Q: What does ML-r2SCAN+rVV10 with HSE06 band edges give for a hexagonal BeO (11-20)/tetragonal La2O2Te (101) stack?
A: The VBM of BeO relative to La2O2Te is -4.92 eV.

Q: What does ML-r²SCAN give for the (111) surface of PdTl6Te2 [Fm-3m]?
A: The vacuum work function is 3.64 eV.

Task: estimate the ML-r²SCAN result for the (010) LaNiB surface [C2/m, No. 12].
Answer: vacuum work function 2.82 eV

Q: What does ML-r2SCAN+rVV10 give for ordered TiTe0.5S3.5Au3 [P-43m, No. 215]?
A: The estimated band-gap energy is 0.74 eV.